# Neural-network predictions for possibly hypothetical materials

With ML-HSE06, we obtain for Rb2Sc2CeO6 (space group C2/m) an estimated band gap of 4.39 eV.

With ML-DD-r2SCANH with spin-orbit coupling, we obtain for Mg4Ti7TeSe24 (space group P21/m) an estimated band gap of 0.87 eV.

Calculations on La2Pt3AuSi4 (space group P-4m2) with ML-HSE06 yield an estimated band gap of 0.00 eV.

With ML-HSE06, we obtain for Y6CuTe2 (space group P-62m) an estimated band gap of 0.00 eV.

With ML-DD-r2SCANH, we obtain for K2ThN2 (space group C2/m) an estimated band gap of 1.95 eV.

With ML-HSE06, we obtain for GaBAs2O8 (space group R3c) an estimated band gap of 5.39 eV.

Calculations on Sr16Ti7GaW8O48 (space group P-1) with ML-HSE06 yield an estimated band gap of 0.32 eV.

Calculations on Mg2Pd3Ti2O12 (space group C2/m) with ML-HSE06 yield an estimated band gap of 2.93 eV.

With ML-HSE06, we obtain for Sr6Ga6Co3Te3S4 (space group Pmmm) an estimated band gap of 0.00 eV.

With ML-HSE06, we obtain for ordered Si0.6Ge0.4Te0.3S1.7 (space group C2/m) an estimated band gap of 2.23 eV.

With ML-HSE06 with spin-orbit coupling, we obtain for Ba2Ag3BiSb4 (space group P-4m2) an estimated band gap of 0.00 eV.

With ML-HSE06, we obtain for FrRhF4 (space group C2/c) an estimated band gap of 3.08 eV.

Calculations on Ca2BeZnAs2H2 (space group P-1) with ML-HSE06 yield an estimated band gap of 1.89 eV.

With ML-HSE06, we obtain for GeAs2O7 (space group Pnn2) an estimated band gap of 4.68 eV.

With ML-HSE06, we obtain for Pb2CeCl8 (space group C2/m) an estimated band gap of 2.43 eV.

With ML-HSE06, we obtain for MnWC2 (space group Pbcm) an estimated band gap of 0.00 eV.

Calculations on Rb4PbP2Se8 (space group Ibam) with ML-HSE06 yield an estimated band gap of 2.57 eV.

Calculations on CdGa2Te4 (space group I-4) with ML-G0W0 with spin-orbit coupling yield an estimated band gap of 1.96 eV.

With ML-HSE06, we obtain for LiMnSb2S6 (space group C2) an estimated band gap of 0.56 eV.

With ML-G0W0 with spin-orbit coupling, we obtain for PrYTa2NbRhO9 (space group C2/m) (remark: 4f levels left out) an estimated band gap of 1.36 eV.

Calculations on CaLa3Co8P8 (space group Pmn21) with ML-HSE06 yield an estimated band gap of 0.00 eV.

With ML-DD-r2SCANH with spin-orbit coupling, we obtain for CaCu2SnS4 (space group P-1) an estimated band gap of 1.64 eV.

With ML-HSE06, we obtain for Cs3Rb2In3H5Pt (space group P4/mbm) an estimated band gap of 0.00 eV.

Calculations on K12IBr3Cl6O (space group P-1) with ML-HSE06 yield an estimated band gap of 3.78 eV.